About these data: all values are estimated by a machine-learned model of the named method and are neither calculated nor measured. Some random noise has been added.

ML-predicted HSE06 binding energy E_b for neutral defects (positive means attraction) for Zn on Si's site next to interstitial Cr in diamond cubic Si (Fd-3m): about 2.5 eV.
Note that the ML-predicted HSE06 interstitial detachment energy (cost of moving the added interstitial far from the cluster, all species neutral) for a vacant site bordered by one In in substitutional positions in diamond cubic elemental silicon (Fd-3m) after capturing an interstitial Ru atom is 3.0 eV.
The ML-predicted HSE06 result for the capture energy (drop in energy on adding one neutral interstitial to the neutral cluster) of a vacancy decorated with three Ge on adjacent substitutional sites in diamond cubic silicon (No. 227) after capturing interstitial C is 5.13 eV.
At the ML-predicted HSE06 level, the pair binding energy (neutral defects, positive means attraction) for a Ni–Ta defect pair (Ni_{Ge}–Taᵢ) in α-Ge is 2.41 eV.
